Approximate values from a learned model for possibly hypothetical materials (not calculations).

Crystal	Symmetry	Case	Functional	Remark	Result
wurtz-kesterite Ag₂CdSnS₄	-	Ni incorporated on the Sn sublattice	ML-r2SCAN+rVV10 with HSE06 band edges	further charges may be stable	transition level above valence band (0/-1) 0.7 eV
MgRh₂Sn	P4/mmm, tetragonal	-	ML-DFT (r2SCAN)	-	predicted band gap 0.0 eV
In₀.₇₅Al₀.₀₆₂₅Ga₀.₁₈₇₅P/HgCdSe (Hg content 43.75%) heterostructure, pseudomorphic on InP(001)	-	-	ML-HSE06 + SOC	this method failed a lab check	hole barrier from the first layer into the second -0.1 eV
Pb₂SnCl₈	C2/m, monoclinic	-	ML-r2SCAN+rVV10	-	formation energy -1.3 eV/atom
β-Al0.75In0.5Ga0.75O3/β-Al1.25In0.5Ga0.25O3 on β-Al1.5Ga0.5O3(−201)	-	-	an ML model of a dielectric-dependent hybrid + SOC	this method failed a lab check	hole barrier from the first layer into the second 0.2 eV
Te₆H₃BrAs₂O₅	P2₁, monoclinic	-	ML-r2SCAN+rVV10	-	mean electron effective mass 0.9 m_e
CuCd₂AlS₄	I4̄, tetragonal	-	ML-DFT (r2SCAN)	-	static dielectric constant 9
LaAl₀.₇₅Sc₀.₂₅O₃/AgNbO₃ heterostructure, pseudomorphic on PbSnO₃(001)	-	-	an ML model of a dielectric-dependent hybrid + SOC	this method failed a lab check	hole barrier from the first layer into the second -0.8 eV
CaSi₂/ZnS(001) Schottky junction	-	-	ML-r2SCAN with HSE06 band edges	this method failed a lab check	electron barrier 0.8 eV
BeSiAl₂N₄	I4̄, tetragonal	-	ML-DFT (r2SCAN)	-	bulk modulus 222 GPa
AlMo₃Tc₃Se₈	C2/m, monoclinic	-	ML-r2SCAN+rVV10	-	bulk modulus 85 GPa
MgBeSn₂As₄	I4̄, tetragonal	-	ML-r2SCAN+rVV10	-	shear modulus 34 GPa
AcTiNbO₆	P2₁/c, monoclinic	-	ML-PBE0	-	static dielectric constant 25
Tl₆MgBr₈	Fm3̄m, cubic	-	ML-r2SCAN+rVV10	-	mean electron effective mass 0.4 m_e
AlAs/Al₀.₄₃₇₅Ga₀.₅₆₂₅As₀.₁₈₇₅Sb₀.₈₁₂₅ heterostructure, pseudomorphic on GaAs(001)	-	-	ML-HSE06 + SOC	this method failed a lab check	hole barrier from the first layer into the second -1.4 eV
Be₇GeSe₁₀	P4₁22, tetragonal	-	ML-DFT (r2SCAN)	-	electronic permittivity by r2SCAN 7.0